Estimated by a model fitted to DFT

| compound | space group | system | functional | remark | result |
|---|---|---|---|---|---|
| 2H-WS2 | P63/mmc | Nb on the W sublattice as a nearest neighbour of the Zn_W substitutional defect | estimated HSE06 | - | pair binding energy (Nb_W(-1) + Zn_W(-2) → Nb_W–Zn_W(-3)) -1.05 eV |
| h-BN | P63/mmc | substitutional As on the B sublattice next to Br replacing a N atom | ML-predicted HSE06 | shallow levels aren't counted | energy of the +4/+2 transition below the conduction band bottom 5.09 eV |
| monoclinic Ga2O3 | - | extra O atom between lattice sites and an empty Ga lattice site side by side | surrogate HSE06 | shallow levels aren't counted | location of ε(+1/0) above the valence band edge 1.58 eV |
| Co | - | B_Co bound to a nearest-neighbour Co vacancy, hcp | ML-estimated r2SCAN | - | diffusion barrier 0.77 eV |